* a-Ge–Mg–In–O (28.9 at.% Ge, 4.9 at.% Mg, 1.4 at.% In and 64.8 at.% O): ML-r2SCAN+rVV10 (remark: a learned potential made the glass) E-modulus 61 GPa